# Predictions of a model fitted to DFT for possibly hypothetical materials (not calculations)

BaNi3P4O14 (P2_1/c) / ML-HSE06 hybrid DFT / predicted energy band gap: 5.5 eV
La3Te9Pd28 (P321) / ML-r2SCAN meta-GGA / enthalpy of formation: -0.5 eV/atom
MnBaCl4 (I4_1/a), temperature: 300 / ML-r2SCAN+rVV10 / r2SCAN-BTE orientationally averaged lattice thermal conductivity at room temperature in the isotopically pure limit: 0.9 W/(m·K)
Ta15SrC12N (P-6m2) / ML-r2SCAN meta-GGA / enthalpy of formation: -0.7 eV/atom
WScSrBaO5N (Imm2), substitutional copper on the tungsten site / an ML model of the study of a defect (r2SCAN, against HSE06's band edges) (remark: further charges may be stable) / defect formation energy at mid-gap under the most favorable growth conditions: 3.0 eV
Cu2Mn (C2/m) / ML-r2SCAN meta-GGA / ωp: 5.4 eV
Sn4AlInK2 (Cc) / ML-r2SCAN and r2SCAN+rVV10 / electronic contribution to the dielectric constant: 18
FrMgPO4·6H2O (F-43m), migration of the francium interstitial, ion charge: 1, path: the easiest / ML-r2SCAN on a learned potential's paths / migration energy: 0.7 eV
amorphous Ta72Co22Ga6 oxide / ML-r2SCAN+rVV10 (remark: a learned potential made the glass) / per-atom formation energy: -2.8 eV/atom
RhBaKF6 (F-43m), (110)-oriented surface, from the bulk band edges / ML-r2SCAN meta-GGA / E_vac − E_VBM: 6.5 eV
Ni(Sb) alloy at 550 K / ML-r2SCAN meta-GGA / grain boundary segregation free energy: -0.7 eV
amorphous Si30.8Al3.8O61.5N3.9 / ML-r2SCAN with HSE06's shift (remark: a learned potential made the glass; this method failed a lab check) / predicted Tauc gap: 6.8 eV
amorphous Ba15.9Ta15.5Bi5.5O63 / ML-r2SCAN+rVV10 (remark: a learned potential made the glass) / elastic modulus (E): 49 GPa
Bi5PO6 (C2/m), (20-1)-oriented surface / ML-r2SCAN meta-GGA / E_vac − E_VBM: 4.4 eV
Pa2La2PbTe3 (Cmcm), (010)-oriented surface / ML-r2SCAN meta-GGA / DFT-r2SCAN adsorption energy of atomic hydrogen: -0.3 eV
In0.125Ga0.875P/In0.875Al0.125P on InAs(001) / ML-HSE06+SOC (remark: this method failed a lab check) / valence band offset of the first layer with respect to the second layer: 0.4 eV
SrSi2 (P-3m1), (01-11)-oriented surface / an ML model of the study of adsorption in HSE06+D4 (starting from r2SCAN's structures) / adsorption energy E_ads of OH calculated using HSE06 with the D4 dispersion correction: -1.5 eV
WNi4 on ZnO(0001) / ML-r2SCAN with HSE06 band edges (remark: this method failed a lab check) / electron Schottky barrier: 0.2 eV
CdAc3NaO6 (R3m), (01-11)-oriented surface / an ML model of the study of adsorption in HSE06+D4 (starting from r2SCAN's structures) / adsorption energy E_ads of NH3 calculated using HSE06 with the D4 dispersion correction: -1.1 eV
TaCo20Se42 (P-3) / ML-r2SCAN+rVV10 / predicted energy band gap: 0.0 eV
Ga4CuPt3Sr2 (P-4m2) / ML-DFT (PBEsol) / predicted energy band gap: 0.0 eV
RhF4 (Fdd2) / ML-PBEsol+U (remark: without LO-TO splitting) / top zone-centre optical mode: 675 cm^-1
amorphous silicon-antimony-selenium-sulfur (6 at.% Si, 10 at.% Sb, 79 at.% Se and 5 at.% S) / ML-HSE06 hybrid DFT (remark: a learned potential made the glass) / predicted band gap excluding tail states: 2.0 eV
Pt2IrNb3 (P4/mmm) / ML-r2SCAN meta-GGA / predicted energy band gap: 0.0 eV